the interface of In0.125Ga0.875As0.5P0.5 with HgxMg1−xS (x = 0.0625), (110) orientation, at the in-plane lattice constant of GaAs was studied in ML-HSE06 + SOC (remark: this method failed a lab check), where its VBO (first layer − the second layer) equals 2.1 eV.

the interface of MgSe with GaAs0.3125P0.4375Sb0.25, (110) orientation, at the in-plane lattice constant of AlAs was studied in ML-HSE06 + SOC (remark: this method failed a lab check), where its VBO (first layer − the second layer) equals -1.9 eV.

Mg0.1875Zn0.8125O/Mg0.375Cd0.25Zn0.375O on ZnO(0001) was studied in ML-HSE06 + SOC (remark: this method failed a lab check), where its VBO (first layer − the second layer) equals 0.1 eV.

the interface of AlAs with In0.1875Al0.8125As0.5Sb0.5, (001) orientation, at the in-plane lattice constant of InP was studied in ML-HSE06 + SOC (remark: this method failed a lab check), where its VBO (first layer − the second layer) equals -0.5 eV.